Estimated by a model fitted to DFT

We ran surrogate HSE on a $\mathrm{Be_{Si}}$-$\mathrm{F_{O}}$ pair in sinoite (disilicon dinitride oxide) (remark: shallow levels aren't counted) and found that its transition level below conduction band (0/-1) is 5.87 eV.